Provenance: each value below was estimated by a machine-learned model emulating the named method, and none was calculated or measured. Some random noise has been added.

The ML-estimated HSE06 prediction for the neutral complex binding energy of Ge containing Al occupying one Ge site and a substitutional Bi atom as nearest neighbours is 1.35 eV.
We consider the As_N substitutional defect immediately neighbouring an interstitial Au atom in bulk hexagonal BN, for which the ML-estimated HSE06 pair binding energy (neutral charge states, negative if unbound) is 1.3 eV.
For reference, the ML-estimated r2SCAN relaxed separation work for the Pt(111)/orthorhombic perovskite-type LaInO3(001) interface with S at an areal density of 2.1 nm^-2 (remark: not checked against measurements) is about 0.67 J/m².
Method: ML-estimated HSE06; property: interstitial detachment energy (cost of moving the added interstitial far from the cluster, all species neutral); structure: silicon containing an extra Pd atom between lattice sites attached to the dopant-decorated vacancy AlV; value: 3.12 eV.
The ML-estimated HSE06 value of the incremental binding energy (separate cluster and interstitial minus the combined complex, all neutral) for the defect in germanium made by adding an extra Fe atom between lattice sites to a vacancy whose nearest neighbours include four As is 2.7 eV.
If ML-estimated r2SCAN+rVV10 is used for Ag(001) deposited over 10.3 atoms of B per square nanometre on Ta-ended TaN(0001) (ε-TaN structure) (remark: this method has passed no lab check, and failed one on pairs that react), the resulting film-substrate work of separation (including relaxation, with the impurity remaining on the surface where it is more stable) is 2.5 J/m2.
Question: For the amorphous Hf0.9Si0.1O1.45N0.36/SiGe(001) heterointerface hosting Mg on the Si sublattice (remark: an idealized interface; a learned potential made the glass), what is the dopant segregation energy (best interface site relative to the semiconductor interior, negative if the interface is preferred) in ML-estimated r2SCAN? Answer: 0.1 eV.
For the pairwise binding energy of interstitial Au and one B atom in an interstitial position in adjacent positions in the θ-Al2O3 lattice (remark: all defects neutral), ML-estimated HSE06 yields 2.3 eV.
The predicted total neutral-cluster binding energy for the Sn3SV cluster in germanium, using ML-estimated HSE06, is about 4.0 eV.
For the pair binding energy of Zr occupying one Mo site as a nearest neighbour of interstitial Fe in MoS2 (P63/mmc) (remark: all defects neutral), ML-estimated HSE06 yields about 1.1 eV.
ML-estimated HSE06 predicts the total complex binding energy (summed formation energies of the neutral constituents minus that of the neutral cluster) for the dopant-decorated vacancy SbB2V in Ge (Fd-3m) to be 1.69 eV.
Note that the ML-estimated r2SCAN+rVV10 interfacial work of separation for Cu(111)/BaO-ended BaZrO3(001) (cubic perovskite structure) with C at a dose of 1.3e15 cm^-2 between film and substrate (remark: this method failed a lab check: a work of adhesion's change between two substrates) is 0.84 J/m².
